Surrogate-model predictions

{"compound": "bulk 2H-MoS2", "system": "Hf on Mo's site next to Na on Mo's site", "method": "ML-estimated HSE06", "defect-pair binding energy for Hf_Mo(0) + Na_Mo(-1) → Hf_Mo–Na_Mo(-1) [eV]": 0.89}
{"compound": "silicon", "system": "Cu atom at an interstitial site paired with an extra, interstitial Ni atom", "method": "surrogate HSE06", "binding energy, neutral complex from neutral partners [eV]": 0.18}
{"compound": "α-quartz SiO2", "system": "nearest-neighbour configuration of a single Li interstitial and the Li_i defect", "method": "surrogate HSE06", "binding energy for E_F pinned at mid-gap [eV]": -1.17}
{"compound": "α-Al2O3", "system": "chlorine atom occupying an oxygen site next to interstitial fluorine", "method": "surrogate HSE06", "binding energy (positive if they attract) (Cl_O(+1) + F_i(0) → Cl_O–F_i(+1)) [eV]": 0.59}
{"compound": "wurtzite GaN", "system": "Nb_Ga substitution next to interstitial Na", "method": "ML-HSE06", "binding energy for all-neutral constituents [eV]": 0.27}
{"compound": "m-ZrO2", "system": "substitutional gallium on the zirconium sublattice paired with molybdenum at a zirconium site", "method": "ML-predicted HSE06", "energy lowering upon pairing, Ga_Zr(-1) + Mo_Zr(-1) → Ga_Zr–Mo_Zr(-2) [eV]": -0.05}
{"compound": "β-Ga2O3", "system": "substitutional Cl on the O sublattice paired with Li at a Ga site", "method": "estimated HSE06", "binding energy (positive if they attract) (Cl_O(+1) + Li_Ga(-1) → Cl_O–Li_Ga(0)) [eV]": 1.39}
{"compound": "HfZrO4", "space_group": "Pc", "system": "Ca on the Zr sublattice as a nearest neighbour of the O vacancy, an ordered alloy", "method": "surrogate HSE06", "defect-pair binding energy for Ca_Zr(-2) + v_O(-2) → Ca_Zr–v_O(-4) [eV]": -0.33}
{"compound": "zinc-blende BAs", "system": "single Na interstitial paired with the Co interstitial at nearest-neighbour distance", "method": "ML-estimated HSE06", "binding energy with the Fermi level at mid-gap [eV]": -0.29}
{"compound": "hexagonal La2O3", "space_group": "P-3m1", "system": "nearest-neighbour configuration of P on the La sublattice and one Ba atom in place of a host La atom", "method": "ML-predicted HSE06", "binding energy (positive if they attract) (Ba_La(-1) + P_La(-3) → Ba_La–P_La(-4)) [eV]": -0.11}
{"compound": "diamond (C)", "system": "O interstitial beside a Li interstitial", "method": "ML-estimated HSE06", "binding energy of the -1 complex [eV]": 4.26}
{"compound": "bixbyite In2O3", "system": "complex of bromine replacing an oxygen atom and substitutional silicon on the oxygen sublattice", "method": "ML-estimated HSE06", "binding energy (attraction positive) for Br_O(+1) + Si_O(+6) → Br_O–Si_O(+7) [eV]": -1.36}
{"compound": "beta-Si3N4", "system": "Ta-on-Si substitution directly beside the Si monovacancy", "method": "ML-HSE06", "binding energy of the pair in charge state +1 [eV]": 1.01}
{"compound": "rutile SnO2", "system": "nearest-neighbor pair of a Re_Sn substitution and substitutional Nb on the Sn sublattice", "method": "estimated HSE06", "binding energy for all-neutral constituents [eV]": -0.14}
{"compound": "zinc-blende InP", "space_group": "F-43m", "system": "Ga at a site normally held by P and Be substituting for In side by side", "method": "estimated HSE06", "binding energy associated with Be_In(-1) + Ga_P(+4) → Be_In–Ga_P(+3) [eV]": 1.99}
{"compound": "4H-SiC", "system": "complex of B in place of one C atom and Be in place of one C atom", "method": "ML-HSE06", "binding energy (positive if they attract) (B_C(0) + Be_C(+1) → B_C–Be_C(+1)) [eV]": 1.27}
{"compound": "HfO2", "space_group": "Pca21", "system": "single O vacancy directly beside interstitial Cr", "method": "ML-predicted HSE06", "binding energy (positive if they attract) (v_O(+2) + Cr_i(+2) → v_O–Cr_i(+4)) [eV]": -0.05}
{"compound": "wurtzite AlN", "system": "B in place of one Al atom paired with Ni substituting for Al", "method": "ML-predicted HSE06", "binding energy at E_F = the conduction band's bottom [eV]": 0.27}
{"compound": "quartz-type GeO2", "system": "nearest-neighbor pair of P in place of one Ge atom and B at a Ge site", "method": "ML-predicted HSE06", "fixed-charge binding energy for B_Ge(0) + P_Ge(+1) → B_Ge–P_Ge(+1) [eV]": 0.28}
{"compound": "zinc-blende CdTe", "space_group": "F-43m", "system": "As substituting for Cd next to the I-on-Te substitution", "method": "ML-HSE06", "binding energy (Fermi level at mid-gap) [eV]": 0}
{"compound": "zinc-blende GaAs", "system": "Zr substituting for Ga beside Be in place of one Ga atom", "method": "ML-HSE06", "binding energy at E_F = mid-gap [eV]": 0.31}
{"compound": "InGaZnO4", "space_group": "P2/m", "system": "Be on Ga's site next to N on O's site, an ordered alloy", "method": "surrogate HSE06", "equilibrium binding energy at the valence band's top [eV]": 2.3}